Properties predicted by machine learning for possibly hypothetical materials (not calculations)

- Pt₃Ru on an a-SiO₂ substrate: ML-r2SCAN meta-GGA (remark: a learned potential made the glass) unrelaxed work of separation 0.5 J m-2
- Ru₃Sc on an a-SiO₂ substrate: ML-r2SCAN meta-GGA (remark: a learned potential made the glass) unrelaxed work of separation 2.1 J m-2
- crystalline Ti₃YN₄ on an a-ZrO₂ substrate, with 4.5 interfacial O atoms per nm²: ML-r2SCAN meta-GGA (remark: a learned potential made the glass) unrelaxed work of separation 4.8 J m-2
- Au₃Sn on an a-ZrO₂ substrate: ML-r2SCAN meta-GGA (remark: a learned potential made the glass) unrelaxed work of separation 0.6 J m-2
- crystalline W3Lu on amorphous ZrO2 with 2 O/nm² between them: ML-r2SCAN meta-GGA (remark: a learned potential made the glass) unrelaxed work of separation 4.2 J m-2
- Pt₃Au on an a-HfO₂ substrate, with 4.5 interfacial O atoms per nm²: ML-r2SCAN meta-GGA (remark: a learned potential made the glass) unrelaxed work of separation 2.2 J m-2
- Zn3Ir on amorphous SiO2: ML-r2SCAN meta-GGA (remark: a learned potential made the glass) unrelaxed work of separation 0.4 J m-2
- MnRh on an a-HfO₂ substrate: ML-r2SCAN meta-GGA (remark: a learned potential made the glass) unrelaxed work of separation 2.0 J m-2
- Zr₃Pt on an a-HfO₂ substrate, with 4.5 interfacial O atoms per nm²: ML-r2SCAN meta-GGA (remark: a learned potential made the glass) unrelaxed work of separation 3.8 J m-2
- crystalline IrW on amorphous Al2O3 with 7 O/nm² between them: ML-r2SCAN meta-GGA (remark: a learned potential made the glass) unrelaxed work of separation 1.7 J m-2
- crystalline V on amorphous HfSiO4 with 2 O/nm² between them: ML-r2SCAN meta-GGA (remark: a learned potential made the glass) unrelaxed work of separation 2.4 J m-2
- largely disordered La3Mo on amorphous Al2O3 with 4.5 O/nm² between them: ML-r2SCAN meta-GGA (remark: a learned potential made the glass) unrelaxed work of separation 3.2 J m-2
- AgW on an a-Al₂O₃ substrate: ML-r2SCAN meta-GGA (remark: a learned potential made the glass) unrelaxed work of separation 0.7 J m-2
- NiTa on an a-HfSiO₄ substrate, with 2 interfacial O atoms per nm²: ML-r2SCAN meta-GGA (remark: a learned potential made the glass) unrelaxed work of separation 1.8 J m-2
- SrTi on amorphous ZrO2: ML-r2SCAN meta-GGA (remark: a learned potential made the glass) unrelaxed work of separation 3.4 J m-2
- RhW on an a-HfO₂ substrate: ML-r2SCAN meta-GGA (remark: a learned potential made the glass) unrelaxed work of separation 2.3 J m-2
- BiPt on an a-HfO₂ substrate, with 7 interfacial O atoms per nm²: ML-r2SCAN meta-GGA (remark: a learned potential made the glass) unrelaxed work of separation 2.2 J m-2
- largely disordered La₃Ni on an a-Al₂O₃ substrate: ML-r2SCAN meta-GGA (remark: a learned potential made the glass) unrelaxed work of separation 3.7 J m-2
- crystalline TaZrN₂ on an a-HfO₂ substrate: ML-r2SCAN meta-GGA (remark: a learned potential made the glass) unrelaxed work of separation 1.2 J m-2
- crystalline TaAlN₂ on an a-Al₂O₃ substrate: ML-r2SCAN meta-GGA (remark: a learned potential made the glass) unrelaxed work of separation 2.3 J m-2
- largely disordered SrTi on an a-HfO₂ substrate, with 4.5 interfacial O atoms per nm²: ML-r2SCAN meta-GGA (remark: a learned potential made the glass) unrelaxed work of separation 3.4 J m-2
- Ga₃W on an a-ZrO₂ substrate: ML-r2SCAN meta-GGA (remark: a learned potential made the glass) unrelaxed work of separation 0.8 J m-2
- Ru₃Ti on an a-SiO₂ substrate: ML-r2SCAN meta-GGA (remark: a learned potential made the glass) unrelaxed work of separation 1.5 J m-2
- Ru₃Bi on an a-Al₂O₃ substrate, with 4.5 interfacial O atoms per nm²: ML-r2SCAN meta-GGA (remark: a learned potential made the glass) unrelaxed work of separation 1.5 J m-2
- PtHf on an a-Al₂O₃ substrate: ML-r2SCAN meta-GGA (remark: a learned potential made the glass) unrelaxed work of separation 3.0 J m-2
- Hf₃Rh on an a-Al₂O₃ substrate: ML-r2SCAN meta-GGA (remark: a learned potential made the glass) unrelaxed work of separation 3.6 J m-2
- HfSb on an a-ZrO₂ substrate: ML-r2SCAN meta-GGA (remark: a learned potential made the glass) unrelaxed work of separation 1.9 J m-2
- HfSi₃ on an a-Al₂O₃ substrate: ML-r2SCAN meta-GGA (remark: a learned potential made the glass) unrelaxed work of separation 1.3 J m-2
- largely disordered AlCu on an a-ZrO₂ substrate: ML-r2SCAN meta-GGA (remark: a learned potential made the glass) unrelaxed work of separation 2.2 J m-2
- largely disordered Y3Rh on amorphous HfO2: ML-r2SCAN meta-GGA (remark: a learned potential made the glass) unrelaxed work of separation 4.0 J m-2
- crystalline W₃TiN₄ on an a-HfO₂ substrate: ML-r2SCAN meta-GGA (remark: a learned potential made the glass) unrelaxed work of separation 2.4 J m-2
- Ir₃Ni on an a-Al₂O₃ substrate, with 2 interfacial O atoms per nm²: ML-r2SCAN meta-GGA (remark: a learned potential made the glass) unrelaxed work of separation 1.6 J m-2